All results below come from a machine-learned surrogate that estimates what the named method would give; none is a calculation or measurement. Some random noise has been added.

Estimated relaxed work of adhesion for Sb(0001) in contact with calcium hexaboride-type YB6(111) across an interface containing P at a dose of 1.2e15 cm^-2 (remark: this method has passed no lab check, and failed one on pairs that react) (surrogate r2SCAN+rVV10): about 0.5 J/m².
The dopant segregation energy (positive if the dopant prefers the semiconductor interior to every interface site) that surrogate r2SCAN assigns to an interface between LaSi and Ge(001) containing P occupying one Ge site (remark: an idealized interface) is about -2.1 eV.
For the Rh(111)/FeB-type TiSi(110) stack with 3.6 atoms/nm² of C between the layers (remark: not checked against measurements), we find the surrogate r2SCAN relaxed separation work to be 3.71 J/m².
Modelling interstitial Co placed at the BaGe-on-Si(111) interface (remark: an idealized interface) with surrogate r2SCAN, one finds that the segregation energy (final minus initial energy as the dopant leaves the semiconductor interior for the best interface site) is -1.38 eV.
Applied to a defect pair in SiGe with the Li_i defect next to an extra Nb atom between lattice sites (remark: all defects neutral), surrogate HSE06 gives the binding energy as 0.43 eV.
Q: What is the surrogate r2SCAN dopant segregation energy (positive if the dopant prefers the semiconductor interior to every interface site) for a single Mn interstitial at the Si(111) face beneath a layer of YSb (rock salt) (remark: an idealized interface)? A: -1.5 eV.
The surrogate HSE06 value of the binding energy of the added interstitial for an extra Ru atom between lattice sites held at a cluster of two Sb substituted next to a vacancy in silicon (remark: all defects neutral) is 2.8 eV.
When a monovacancy with two Mg and one C substituted in its first shell in silicon is treated with surrogate HSE06, the cluster binding energy (isolated neutral vacancy and dopants minus the neutral cluster) is 4.1 eV.
Using surrogate HSE06, we find that the binding energy for a single Na interstitial with Ag on the Zn sublattice as its nearest neighbour in ZnSe (remark: all defects neutral) is 2.6 eV.
This section concerns the Mo_In substitutional defect and the Bi_P substitutional defect on neighbouring sites in zinc-blende InP, whose neutral-pair binding energy (positive when the pair is more stable than its separate neutral parts) in surrogate HSE06 is about 0.1 eV.
Turning to the vacancy-dopant cluster S2Si2V in germanium, the surrogate HSE06 total complex binding energy (summed formation energies of the neutral constituents minus that of the neutral cluster) amounts to 4.16 eV.
The surrogate r2SCAN data give the work of separation (relaxed separated slabs minus the joined interface, per unit area, with the impurity on its preferred side) for Na(110) deposited over 14.2 atoms of Mg per square nanometre on baddeleyite-type ZrO2(111) (remark: not checked against measurements) as 0.7 J/m².
For an extra vanadium atom between lattice sites placed at the ErS (relaxed from COD 1527342)-on-Si(111) interface (remark: an idealized interface), the dopant segregation energy expected from surrogate r2SCAN is -2.1 eV.
Turning to a single B atom replacing Si in the interfacial region of Nb3Ge/Si(001) (remark: an idealized interface), the surrogate r2SCAN dopant segregation energy amounts to -1.16 eV.
